These calculated values have been blurred a little, so none is exact

## diamond cubic Si (Fd-3m), one Se atom in place of a host Si atom directly beside Zn on the Si sublattice
approximate HSE06 results
binding energy of the pair in charge state 0: 1.96 eV

## α-Al2O3, F in place of one O atom paired with substitutional N on the O sublattice
approximate HSE06 results
binding energy of the complex formed via F_O(+1) + N_O(-1) → F_O–N_O(0): 0.6 eV

## 4H-SiC, B occupying one Si site with a single O interstitial as its nearest neighbour
approximate HSE06 results
remark: B_Si–O_i can rearrange into a lower defect
ε(0/-1) − E_V: 0.93 eV

## ZnTe (F-43m), diffusing Sn interstitials with charge +2, zinc-blende
approximate r2SCAN results
migration barrier (in all three dimensions): 1.23 eV

## hcp Ru, vacancy-assisted Ga on Ru sites (with V_Ru)
approximate r2SCAN results
migration energy (in all three dimensions): 2.55 eV

## wurtzite ZnO, nearest-neighbor pair of a Mg atom occupying a Zn site and substitutional Li on the Zn sublattice
approximate HSE06 results
remark: Li_Zn probably holds its hole too weakly here
stabilization energy of the pair in Li_Zn(-1) + Mg_Zn(0) → Li_Zn–Mg_Zn(-1): 0.02 eV

## zinc-blende GaP, Mg at a site normally held by Ga next to one O atom in place of a host P atom
approximate HSE06 results
binding energy (positive if they attract) (Mg_Ga(-1) + O_P(0) → Mg_Ga–O_P(-1)): 0.98 eV

## monoclinic HfO2, nearest-neighbor pair of a Li atom at an interstitial site and C at an O site
approximate HSE06 results
remark: the host may rearrange around C_O–Li_i(+7); C_O–Li_i(+7) may not be converged; the host may rearrange around C_O(+6); C_O(+6) may not be converged
fixed-charge binding energy for C_O(+6) + Li_i(+1) → C_O–Li_i(+7): -0.55 eV

## CaF2 (Fm-3m), 0 state of Pt in interstitial configuration, fluorite-type
approximate HSE06 results
long-range migration barrier (in all three dimensions): 1.26 eV

## wurtzite GaN, C on Ga's site next to Ca on Ga's site
approximate HSE06 results
binding energy (positive if they attract) (C_Ga(+1) + Ca_Ga(0) → C_Ga–Ca_Ga(+1)): 2.13 eV

## wurtzite AlN (P63mc), Zn occupying one Al site with an interstitial H atom as its nearest neighbour
approximate HSE06 results
(0/-2) level measured from the valence band maximum: 3.99 eV

## zinc-blende ZnSe, Li on Zn's site next to a vacancy of Se
approximate HSE06 results
stabilization energy of the pair in Li_Zn(-1) + v_Se(0) → Li_Zn–v_Se(-1): 0.3 eV

## ZB GaAs, B_Ga-Ga_As pair
approximate HSE06 results
remark: B_Ga–Ga_As can rearrange into a lower defect
fixed-charge binding energy (q = +1): 0.62 eV

## cubic In2O3, Mg atom occupying an In site next to a V_O vacancy
approximate HSE06 results
remark: the host may rearrange around Mg_In(+1)
binding energy for E_F pinned at the host's own trapped hole's level: 0.32 eV

## quartz-type GeO2, Y in place of one Ge atom beside a P atom occupying a Ge site
approximate HSE06 results
remark: the host may rearrange around P_Ge–Y_Ge(+2); Y_Ge can rearrange into a lower defect; the host may rearrange around Y_Ge(+1)
energy released by the reaction P_Ge(+1) + Y_Ge(+1) → P_Ge–Y_Ge(+2): 0.11 eV

## crystalline InGaZnO4, with Ga and Zn ordered in rows, nearest-neighbour pair of a vacancy left by a missing In atom and a single Si atom replacing Ga
approximate HSE06 results
remark: Si_Ga–v_In can rearrange into a lower defect
binding energy (positive if they attract) (Fermi level at mid-gap): 1.22 eV

## HfZrO4 (Pc), Ta_Hf-O_i pair, an ordered alloy
approximate HSE06 results
remark: the host may rearrange around Ta_Hf–O_i(-7); Ta_Hf–O_i(-7) may not be converged; some electrons of Ta_Hf–O_i(-7) may be the host's own; Ta_Hf(-5) may not be converged
binding energy (positive if they attract) (Ta_Hf(-5) + O_i(-2) → Ta_Hf–O_i(-7)): -0.05 eV

## low quartz (SiO2), complex of C in place of one Si atom and an O vacancy
approximate HSE06 results
remark: C_Si–v_O(+2) may not be converged; C_Si–v_O(0) may not be converged; C_Si–v_O(0) has rearranged away from the named sites
+2/0 thermodynamic level (from VBM): 3.96 eV

## monoclinic ZrO2, complex of aluminum at a zirconium site and hafnium replacing a zirconium atom
approximate HSE06 results
binding energy (positive if they attract) (between neutral defects): -0.45 eV

## La2O3 (P-3m1), In interstitial with charge +1, hexagonal
approximate r2SCAN results
long-range migration barrier (within the (0 0 1) plane): 0.79 eV

## orthorhombic YF3, As atom at an interstitial site in the -1 charge state
approximate r2SCAN results
energy barrier for diffusion (excluding formation) (in all three dimensions): 1.04 eV

## β-Si3N4, Sn(i) in charge state 0
approximate r2SCAN results
migration barrier (along [0 0 1]): 0.07 eV

## orthorhombic Si2N2O, C on N's site next to a vacancy of N
approximate HSE06 results
remark: C_N–v_N(+1) can rearrange into a lower defect; C_N–v_N can rearrange into a lower defect
ε(+2/+1) − E_V: 0.32 eV

## C (Fd-3m), C interstitial in the first coordination shell of the As-on-C substitution
approximate HSE06 results
binding energy (Fermi level at mid-gap): 2.68 eV

## c-BAs, extra, interstitial H atom beside As at a B site
approximate HSE06 results
thermodynamic charge transition level (+1/0) from the valence band: 1.46 eV

## hafnon, HfSiO4, nearest-neighbor pair of Y on the Hf site and a La atom occupying a Hf site
approximate HSE06 results
remark: a lower state of La_Hf–Y_Hf(+1) may be missing
fixed-charge binding energy (q = +1): -0.09 eV

## bixbyite Y2O3, 1NN complex of substitutional Si on the Y site with Si at a site normally held by Y
approximate HSE06 results
remark: the host may rearrange around Si_Y–Si_Y(0)
fixed-charge binding energy (q = 0): 1.13 eV

## zinc-blende CdTe (F-43m), complex of the Cd vacancy and a vacant Te site
approximate HSE06 results
binding energy of the complex formed via v_Cd(0) + v_Te(+2) → v_Cd–v_Te(+2): 1.01 eV

## germanium, As substituting for Ge next to a Ga atom occupying a Ge site
approximate HSE06 results
binding energy (positive if they attract) (Fermi level at mid-gap): 0.3 eV

## BeO (P63mc), S migration by the vacancy mechanism, wurtzite, on O's site, paired with a vacancy of O, charge 0
approximate HSE06 results
remark: At the highest saddle the closed shell isn't the lowest electronic state
energy barrier for diffusion (excluding formation) (within the (0 0 1) plane): 4.99 eV

## molybdenite (MoS2) (P63/mmc), C on S's site next to O on S's site
approximate HSE06 results
remark: C_S–O_S(-1) has its parts in two layers
binding energy evaluated at the conduction band's bottom: -0.1 eV

## rutile TiO2 (P42/mnm), first-neighbour pair formed by a vacancy on the O sublattice and F substituting for O
approximate HSE06 results
remark: sensitive to the host's soft mode; F_O–v_O(+3) may not be converged
E(+3/+1) − E_VBM: 3.42 eV